Machine-learning estimates, not calculations

C2/m TaSb2(20-1) on P4/mbm KAlF4(001) / ML-estimated r²SCAN+rVV10 (remark: this method failed a lab check: work of separation) / work of separation: 0.18 J/m²
LiPd(10-10) [P-6m2]/niobium monoxide (100) [Pm-3m] interface / ML-estimated r²SCAN+rVV10 / work of separation: 3.45 J/m²